hexagonal Co$_{3}$Si(0001) [P6$_{3}$/mmc, no. 194]; ML-RPBE; E$_{ads}$(H) from RPBE -0.53 eV
Zn2SiO4 [I-42d], Bi on O's site; ML-HSE06 (remark: further charges may be stable); (+/0) thermodynamic transition level above the valence band edge 2.85 eV
monoclinic K$_{2}$ZrO$_{3}$ [C2/c, no. 15]; ML-PBE0; static dielectric constant κ 10.0
hexagonal Zr [P6/mmm, no. 191], dilute-limit Au incorporation; ML-r2SCAN; ΔH$_{sol}$ (elemental solute reference) -0.76 eV
dimolybdenum nitride (001) on top of calcium zirconate (010), coincidence cell 2; ML-r2SCAN+rVV10 with HSE06 band edges (remark: this method failed a lab check); n-type Schottky barrier 1.66 eV
monoclinic SrTaI$_{7}$ [P2$_{1}$/m, no. 11]; ML-r2SCAN0 (remark: without LO-TO splitting); highest Γ-point phonon frequency 193 cm^-1
tetragonal Sr$_{2}$Pt$_{7}$ZnAs$_{3}$ [I-4m2, no. 119]; ML-PBEsol; formation energy -0.71 eV per atom
rhombohedral As [R-3m, no. 166], dilute-limit Cr incorporation; ML-r2SCAN+rVV10; ΔH$_{sol}$ (elemental solute reference) 0.44 eV
triclinic C$_{12}$H$_{11}$IO(001) [P-1, no. 2], from the bulk band edges; ML-r2SCAN; ionization energy 5.32 eV
orthorhombic SrZnO$_{2}$ [Pnma, no. 62]; ML-r2SCAN; direction-averaged phonon thermal conductivity of the isotopically pure crystal at 300 K from the Boltzmann transport equation with r2SCAN 5.3 W m⁻¹ K⁻¹
tetragonal Mn$_{2}$HfF$_{8}$ [I-42m, no. 121]; ML-r2SCAN+U; bulk elastic modulus 92 GPa
copper aluminum diselenide (103) deposited on copper gallium sulfide (103), coincidence cell 3; ML-r2SCAN+rVV10 with HSE06 band edges; band offset VBM(CuAlSe$_{2}$) − VBM(CuGaS$_{2}$) 0.02 eV
Ca0.5Pb0.5HfO3/Sr0.5Pb0.5Hf0.75Ti0.25O3 on BaZrO3(001); an ML model of a dielectric-dependent hybrid+SOC (remark: this method failed a lab check); band offset CBM(Sr$_{0.5}$Pb$_{0.5}$Hf$_{0.75}$Ti$_{0.25}$O$_{3}$) − CBM(Ca$_{0.5}$Pb$_{0.5}$HfO$_{3}$) -1.00 eV
orthorhombic Zr$_{3}$Ni$_{3}$HRu$_{3}$Au [Pnma, no. 62]; ML-r2SCAN; modulus of rigidity 87 GPa
HgZn4S5 [R3m], (11-20) surface; ML-r2SCAN+rVV10; surface energy σ 0.56 J/m^2
TlGaSe2 [P41212]; ML-HSE06; predicted band-gap energy 2.00 eV
orthorhombic FeCoB$_{8}$ [Pmn2$_{1}$, no. 31]; ML-r2SCAN; electrical resistivity at 300 K 50 μΩ cm
Ir$_{3}$Si(101) on top of rhombohedral alumina(0001); ML-r2SCAN+rVV10 with HSE06 band edges (remark: this method failed a lab check); n-type Schottky barrier 4.89 eV
HfSiS$_{4}$ bilayer; ML-r2SCAN+rVV10 (remark: this method failed a lab check); work of separation 0.266 J/m^2
CuAl contact on c-BN(001); ML-r2SCAN; energy per unit interface area 3.20 J/m^2
cubic Ni$_{2}$YSbO$_{6}$ [Fm-3m, no. 225]; ML-HSE06 with spin-orbit coupling where it matters, over all directions; conduction-band effective mass 0.41 m₀
SmCl2F [Cmme], for T = 300 K; ML-r2SCAN; κ$_{lat}$ without phonon-isotope scattering 3.12 W m⁻¹ K⁻¹
monoclinic Mo$_{4}$Hf$_{6}$Zn$_{2}$N$_{5}$(001) [C2/m, no. 12]; ML-PBEsol; work function φ 4.17 eV
trigonal PmAl$_{2}$Ge$_{2}$ [P-3m1, no. 164]; ML-r2SCAN, from the Fermi surface; mean plasma frequency 4.74 eV
Al$_{0.42}$Si$_{0.4}$Mg$_{0.18}$O$_{1.61}$ glass; an ML model of a learned potential; ρ$_{mass}$ 2.58 g/cm^3
monoclinic N$_{8}$H$_{12}$Cl$_{2}$O$_{4}$ [P2$_{1}$/c, no. 14], point defect Vac$_{Cl}$; ML-HSE06 (remark: further charges may be stable); (+/0) thermodynamic transition level above the valence band edge 3.12 eV
tungsten digermanide contact on silicon(100), with Ca segregation; ML-r2SCAN with HSE06 band edges (remark: this method failed a lab check); n-type Schottky barrier 0.29 eV
monoclinic Hf$_{2}$Zr$_{2}$C$_{3}$ [C2/m, no. 12]; ML-r2SCAN; electrical resistivity at 300 K 20.4 μΩ cm
cubic SAs [Fm-3m, no. 225]; ML-r2SCAN; electrical resistivity at 300 K 13.7 μΩ cm
VO$_{2}$Br bilayer; ML-r2SCAN+rVV10 (remark: this method failed a lab check); work of separation 0.244 J/m^2
SrCaSn(100) deposited on lead selenide (100); ML-r2SCAN+rVV10 with HSE06 band edges; band offset VBM(SrCaSn) − VBM(PbSe) 0.70 eV
LaPd8Ga4 [I4/mmm], (100) surface; ML-RPBE; E$_{ads}$(N) from RPBE 0.54 eV